{"compound": "rhombohedral CaGa2As2", "space_group": "No. 166", "system": "oxygen on the arsenic site (OAs), in the growth that favours it most", "method": "ML-r2SCAN with HSE06 band edges", "remark": "further charges may be stable", "midgap formation energy [eV]": 1.73}
{"compound": "tetragonal AlCrTiO6", "space_group": "No. 102", "method": "ML-HSE06", "estimated energy gap [eV]": 1.09}
{"compound": "hexagonal Sr12PPtN4", "space_group": "No. 187", "method": "ML-r2SCAN+rVV10", "estimated energy gap [eV]": 0.00}
{"compound": "Ga2Ti49O25", "space_group": "P3m1", "method": "ML-r²SCAN", "estimated energy gap [eV]": 0.00}
{"compound": "a-Ga0.49As0.33Te0.18", "method": "ML-r2SCAN+D3", "remark": "a learned potential made the glass", "ΔE_f [eV per atom]": -0.26}
{"compound": "Be3Zr on amorphous ZrO2", "method": "ML-r²SCAN", "remark": "a learned potential made the glass", "rigid work of separation [J/m²]": 3.68}
{"compound": "triclinic Zr2Nb4Zn2InSi3N12", "space_group": "No. 1", "method": "ML-r²SCAN", "hole eff. mass [m_e]": 1.24}
{"compound": "Pt5Ir3", "space_group": "R3m", "system": "Pt and Ir on each other's sites, charge: 0", "method": "ML-r²SCAN", "site-exchange energy for two neighboring atoms [eV]": -0.17}
{"compound": "ZrN (100)–GeSe monolayer interface", "method": "ML-r2SCAN+rVV10", "unrelaxed W_sep [J/m²]": 1.27}
{"compound": "triclinic La7Gd9Si8O40", "space_group": "No. 1", "system": "(100) surface plane", "method": "ML-r²SCAN", "DFT-r2SCAN adsorption energy of atomic hydrogen [eV]": 0.54}
{"compound": "BaGa2Se4", "space_group": "I422", "system": "Se on Ba's site, in the growth that favours it most", "method": "ML-r2SCAN with HSE06 band edges", "remark": "further charges may be stable", "midgap formation energy [eV]": 1.24}
{"compound": "amorphous Al21P2Te71S6", "method": "ML-r2SCAN+rVV10", "remark": "a learned potential made the glass", "energy of formation [eV per atom]": -0.20}